Estimates from a network trained on simulations for possibly hypothetical materials (not first-principles results):

Crystal  Symmetry  System  Functional  ω at 90% κph accumulation [cm⁻¹]
BeMoSiO6  P1, triclinic  300 K  ML-r2SCAN  259